| Compound | Space group | Theory | Remark | Highest Γ-point phonon frequency [cm-1] |
|---|---|---|---|---|
| Be$_{2}$P$_{2}$O$_{7}$ (beryllium diphosphate) | P2$_{1}$/c | ML-r2SCAN+U | without LO-TO splitting | 1303 |
| Ba$_{4}$LiScInB$_{3}$N$_{8}$ | P1 | ML-HSEsol | without LO-TO splitting | 1649 |
| MgGe(SO$_{4}$)$_{3}$ | R3c | ML-DFT-r2SCAN | without LO-TO splitting | 1376 |
| CaV$_{2}$O$_{6}$ (calcium metavanadate) | C222 | ML-DFT (LDA) | without LO-TO splitting | 1003 |
| IrIn$_{4}$S (iridium indium sulfide) | Imma | ML-r2SCAN+rVV10 | without LO-TO splitting | 265 |
| Sr$_{3}$Cu$_{11}$O$_{9}$ (strontium copper oxide) | P4/nbm | ML-DFT-r2SCAN | without LO-TO splitting | 651 |
| TlAgCu$_{2}$Cl$_{4}$ (thallium silver copper chloride) | I222 | ML-HSEsol | without LO-TO splitting | 331 |
| K$_{6}$MnSe$_{4}$ (potassium manganese selenide) | P6$_{3}$mc | ML-r2SCAN+rVV10 | without LO-TO splitting | 200 |